Estimates for ideal, clean interfaces

* Ag (111) grown on cubic CuI (110): ML-estimated r2SCAN+rVV10 (remark: this method failed a lab check: work of separation) work of separation 0.63 J/m²
* Pm-3m PbTiO3(100) on P4/nmm WO3(001): ML-estimated r2SCAN+rVV10 work of separation 0.74 J/m²
* BaO (100) grown on Cu2ZnSnS4 (001): ML-estimated r2SCAN+rVV10 work of separation 1.19 J/m²
* LaPd3 (111) grown on V2AlC (0001): ML-estimated r2SCAN+rVV10 work of separation 3.75 J/m²